These calculated values have been blurred a little, so none is exact

approximate HSE06 predicts that Zr in place of one Sc atom next to an extra, interstitial H atom in cubic Sc2O3 has a +2/0 transition level relative to the CBM (downward) of 2.19 eV.

approximate HSE06 predicts that the nearest-neighbour pair of an extra H atom between lattice sites and the P-on-Si substitution in orthorhombic Si2N2O (remark: P_Si–H_i(+2) is lower with its parts further apart) has a complex binding energy, P_Si(+1) + H_i(+1) → P_Si–H_i(+2) of -0.63 eV.